| crystal | symmetry | case | method | remark | result |
|---|---|---|---|---|---|
| Sr₆Ag₂Ga | No. 69 | - | ML-PBEsol + SOC | - | resistivity ρ at 300 K 45 micro-ohm cm |
| Ca₂BN₂F | No. 62 | neutral Ca vacancy, calcium-rich environment | ML-DFT (r2SCAN) | - | formation energy E_f 7.0 eV |
| K₂TiO₃ | No. 63 | Cl dopant on an O site | ML-r2SCAN with HSE06 band edges | further charges may be stable | E(1+/0) - E_VBM 3.9 eV |
| bilayer MoCu2S4 | - | - | ML-r2SCAN+rVV10 | this method failed a lab check | ideal work of separation 0.28 J m-2 |
| β-Al₀.₂₅Ga₁.₇₅O₃/β-Ga₂O₃ interface, (010) orientation, at the in-plane lattice constant of β-In₀.₂₅Ga₁.₇₅O₃ | - | - | an ML model of a dielectric-dependent hybrid + SOC | this method failed a lab check | conduction band offset of β-Ga₂O₃ with respect to β-Al₀.₂₅Ga₁.₇₅O₃ -0.2 eV |
| Cd₁₁AlSe₈S₄ | No. 1 | - | ML-HSEsol | - | estimated bandgap energy 0.5 eV |
| Zr₃Ga electrode on a-HfO₂ | - | - | ML-DFT (r2SCAN) | a learned potential made the glass | unrelaxed work of separation 3.2 J m-2 |
| 91.3TiO₂·8.7Ta₂O₅ glass | - | - | ML-r2SCAN+rVV10 | a learned potential made the glass | E-modulus 117 GPa |
| Zr₁₁Ge₈₉ glass | - | - | ML-r2SCAN+rVV10 | a learned potential made the glass | E-modulus 80 GPa |
| K₂ReF₆ | No. 164 | - | ML-DFT (r2SCAN) | - | K0 33 GPa |
| SbAs₃Se₆ | No. 2 | - | ML-DFT (r2SCAN) | without LO-TO splitting | highest-frequency Γ mode without LO–TO splitting 274 cm⁻¹ |
| TiN(001)/Sc₂Si₂O₇(110) | - | - | ML-r2SCAN+rVV10 with HSE06 band edges | - | φBn 1.3 eV |
| 2L-CuC₂NH₂Br | - | - | ML-r2SCAN+rVV10 | this method failed a lab check | ideal work of separation 0.27 J m-2 |
| amorphous Hf56Zn44 oxide | - | - | ML-DFT (r2SCAN) | a learned potential made the glass | DC dielectric constant 17 |
| Zn₇Ge₁₁Sb₁₅Se₆₇ glass | - | - | ML-r2SCAN+D3 | a learned potential made the glass | estimated band gap Eg excluding band-tail states 1.6 eV |
| Ba2Bi2O2Se3 | C2/m | (20-1) surface, from the bulk band edges | ML-hybrid DFT (HSE06) | - | ionization potential 5.1 eV |
| Au(001)/AlF₃(011̄2) | - | - | ML-r2SCAN+rVV10 with HSE06 band edges | - | φBn 2.2 eV |
| Pd(111) on KCl(001) (rock salt structure) | - | - | ML-r2SCAN+rVV10 | this method failed a lab check | work of separation W_sep 0.6 J m-2 |
| CuAu(101)/quartz-type SiO₂(0001) | - | - | ML-r2SCAN+rVV10 with HSE06 band edges | - | φBn 2.7 eV |
| In3Bi2 | P2221 | - | ML-r2SCAN+rVV10 | - | plasma frequency 3.7 eV |
| Bi₂TiO₅ | No. 36 | - | ML-r2SCAN+rVV10 | - | K0 59 GPa |
| In0.125Al0.875As0.0625Sb0.9375/In0.3125Al0.6875As on InP(001) | - | - | ML-HSE06 + SOC | this method failed a lab check | conduction band offset of In₀.₃₁₂₅Al₀.₆₈₇₅As with respect to In₀.₁₂₅Al₀.₈₇₅As₀.₀₆₂₅Sb₀.₉₃₇₅ -0.1 eV |
| PbSi₂O₅ | No. 62 | - | ML-DFT (r2SCAN) | - | K0 36 GPa |
| amorphous Al73Mg15Sc12 oxynitride with 21% N | - | - | ML-hybrid DFT (HSE06) | a learned potential made the glass | estimated gap with tail states 4.1 eV |
| Si₀.₇₃Zr₀.₂₇O₀.₃₄₈N₁.₁₀₁ glass | - | - | ML-r2SCAN+rVV10 | a learned potential made the glass | formation energy -1.6 eV/atom |
| CuVO4 | Imma | (110) surface | ML-r2SCAN+U | - | ionization potential 7.5 eV |
| Zr₄Sn₂NbAsO₁₃ (021) | No. 5 | - | ML-DFT (r2SCAN) | - | surface energy σ 1.0 J m-2 |
| Ca₆Zn₉Ga₅N₅O₁₅ | No. 52 | - | ML-DFT (r2SCAN) | - | ΔEf -1.8 eV/atom |
| GaSb/In₀.₅Al₀.₅As₀.₃₇₅P₀.₆₂₅ interface, (001) orientation, at the in-plane lattice constant of GaSb | - | - | ML-HSE06 + SOC | this method failed a lab check | conduction band offset of In₀.₅Al₀.₅As₀.₃₇₅P₀.₆₂₅ with respect to GaSb -0.1 eV |
| Lu₂GeSe (100) | No. 141 | - | ML-r2SCAN+rVV10 | - | surface energy σ 0.9 J m-2 |
| Ir(001)/BeAl₂O₄(100) | - | - | ML-r2SCAN+rVV10 with HSE06 band edges | - | φBn 5.4 eV |
| Al₂GaCo₈Re₆W | No. 139 | - | ML-DFT (r2SCAN) | - | K0 272 GPa |